Pt3Sn(111) on NaF(001) (rock salt structure); ML-r2SCAN+rVV10 with HSE06 band edges; electron barrier height: 4.28 eV
interface between Al3Sc(111) and HfO2(−111) (baddeleyite structure); ML-r2SCAN+rVV10 with HSE06 band edges; electron barrier height: 1.58 eV